{"formula": "SmHgW2O8", "sg": "P-1, triclinic", "xc": "ML-DD-r²SCANH", "remark": "4f levels left out", "predicted energy band gap [eV]": 4.76}
{"formula": "Sr12Ti8O27", "sg": "P-1, triclinic", "xc": "ML-HSE06", "predicted energy band gap [eV]": 0.31}
{"formula": "Hf5Ti11O32", "sg": "I-4m2", "xc": "ML-HSE06", "predicted energy band gap [eV]": 3.94}
{"formula": "Cu6ZnFe2Ge3S12", "sg": "C2/m", "xc": "ML-GW (G0W0 from HSE06)", "predicted energy band gap [eV]": 1.64}
{"formula": "ZnCd7Te6Se2", "sg": "I-42m", "xc": "ML-HSE06", "predicted energy band gap [eV]": 1.51}
{"formula": "CuZn3Ni36O40", "sg": "P-1, triclinic", "xc": "ML-HSE06", "predicted energy band gap [eV]": 2.91}
{"formula": "Ba21Al6Ga7As22P5", "sg": "P21/c, monoclinic", "xc": "ML-HSE06", "predicted energy band gap [eV]": 1.39}
{"formula": "Ni3MoTe4", "sg": "P-43m, cubic", "xc": "ML-HSE06", "predicted energy band gap [eV]": 0.00}
{"formula": "Be4OS3", "sg": "P-43m", "xc": "ML-G0W0 with spin-orbit coupling", "predicted energy band gap [eV]": 5.08}
{"formula": "C13H9Cl2NO3Fe", "sg": "P-1, triclinic", "xc": "ML-HSE06", "predicted energy band gap [eV]": 3.42}
{"formula": "ZrO3", "sg": "P21/m", "xc": "ML-HSE06", "predicted energy band gap [eV]": 4.35}
{"formula": "Cs3Hg2CoBr9", "sg": "P-3m1, trigonal", "xc": "ML-HSE06", "predicted energy band gap [eV]": 0.57}
{"formula": "Sr2MgHfSe5", "sg": "Cmc21, orthorhombic", "xc": "ML-HSE06", "predicted energy band gap [eV]": 1.67}
{"formula": "ordered Hf0.5Ti0.5O2", "sg": "P21/c, monoclinic", "xc": "ML-HSE06", "predicted energy band gap [eV]": 4.10}
{"formula": "PtTi35N36", "sg": "P4/mmm, tetragonal", "xc": "ML-HSE06", "predicted energy band gap [eV]": 0.00}
{"formula": "Sr3P2S6", "sg": "C2/c, monoclinic", "xc": "ML-HSE06", "predicted energy band gap [eV]": 3.22}
{"formula": "ordered GaAgTe0.5Se1.5", "sg": "Pm, monoclinic", "xc": "ML-HSE06", "predicted energy band gap [eV]": 0.79}
{"formula": "h-YInO3", "xc": "ML-HSE06", "predicted energy band gap [eV]": 3.60}
{"formula": "TlCu3In6GeTe13", "sg": "R3, rhombohedral", "xc": "ML-GW (G0W0 from r²SCAN)", "predicted energy band gap [eV]": 1.17}
{"formula": "Rb6DyI12", "sg": "R-3, rhombohedral", "xc": "ML-HSE06", "remark": "4f levels left out", "predicted energy band gap [eV]": 0.25}
{"formula": "C16H20MnN14S2", "sg": "Pc, monoclinic", "xc": "ML-HSE06", "predicted energy band gap [eV]": 3.96}
{"formula": "Ra2Si", "sg": "Fm-3m, cubic", "xc": "ML-G0W0 with spin-orbit coupling", "predicted energy band gap [eV]": 0.29}
{"formula": "Ge8Se7S", "sg": "P-1", "xc": "ML-DD-RSH-CAM with spin-orbit coupling", "predicted energy band gap [eV]": 1.46}
{"formula": "Ca2Mn3AlCu2Te10", "sg": "Cmcm, orthorhombic", "xc": "ML-HSE06", "predicted energy band gap [eV]": 0.00}
{"formula": "BiInIrO6", "sg": "P-31c, trigonal", "xc": "ML-HSE06", "predicted energy band gap [eV]": 0.65}
{"formula": "MnHf15O32", "sg": "P1", "xc": "ML-HSE06", "predicted energy band gap [eV]": 3.68}
{"formula": "CaZn3TeS3", "sg": "P3m1, trigonal", "xc": "ML-DD-RSH-CAM with spin-orbit coupling", "predicted energy band gap [eV]": 2.12}
{"formula": "ordered K2Ti3Si1.5Ge1.5Pt4", "sg": "P1, triclinic", "xc": "ML-HSE06", "predicted energy band gap [eV]": 0.84}
{"formula": "Y6Se7", "sg": "P21/m, monoclinic", "xc": "ML-HSE06", "predicted energy band gap [eV]": 0.00}
{"formula": "BiTaF6", "sg": "C2/m", "xc": "ML-HSE06", "predicted energy band gap [eV]": 1.22}
{"formula": "RhOF", "sg": "Pmn21, orthorhombic", "xc": "ML-HSE06", "predicted energy band gap [eV]": 1.98}
{"formula": "Hg4Cd3BeSe8", "sg": "P1, triclinic", "xc": "ML-G0W0 with spin-orbit coupling", "predicted energy band gap [eV]": 0.93}